Neural-network predictions for possibly hypothetical materials (not calculations)

ML-r2SCAN run on Sr4TiV2O14 (C2/m, #12) finished: electron effective mass m* = 4 m_e